Surrogate-model predictions

A P_Hf substitution next to substitutional S on the O sublattice in monoclinic HfO2 was studied in surrogate HSE06 (remark: shallow levels aren't counted), where its -1/-3 thermodynamic level (from VBM) equals 5.02 eV.